ML-r2SCAN+rVV10 with HSE06 band edges gives Pnma PtSi(100) on P-421m BaTe3(001) (remark: this method failed a lab check) a Schottky barrier Φ$_n$ of 0.47 eV.
ML-r2SCAN+rVV10 with HSE06 band edges gives P-6m2 MoP(10-10) on I4mm BaSrTi2O6(100) [perovskite (110)] (remark: this method failed a lab check) a Schottky barrier Φ$_n$ of 0.05 eV.
ML-r2SCAN+rVV10 with HSE06 band edges predicts that Fm-3m Ir(100) on P63mc BeO(11-20) (remark: this method failed a lab check) has a Schottky barrier Φ$_n$ of 5.34 eV.
ML-r2SCAN+rVV10 with HSE06 band edges predicts that TaIr$_3$(110) deposited on CaTe(100) (remark: this method failed a lab check) has a Schottky barrier Φ$_n$ of 0.74 eV.
ML-r2SCAN+rVV10 with HSE06 band edges predicts that I4/mmm NbGa3(101) on R-3m LiRhO2(0001) (remark: this method failed a lab check) has a Schottky barrier Φ$_n$ of 1.22 eV.
ML-r2SCAN+rVV10 with HSE06 band edges gives Pt$_2$Si(112) deposited on Sc$_2$O$_2$S(0001) (remark: this method failed a lab check) a Schottky barrier Φ$_n$ of 1.40 eV.
ML-r2SCAN+rVV10 with HSE06 band edges gives I41md NbP(001) on Pbcn CaB2O4(001) (remark: this method failed a lab check) a Schottky barrier Φ$_n$ of 2.14 eV.
ML-r2SCAN+rVV10 with HSE06 band edges gives LaMg$_3$(100) deposited on GaAs(111)B (remark: this method failed a lab check) a Schottky barrier Φ$_n$ of 0.70 eV.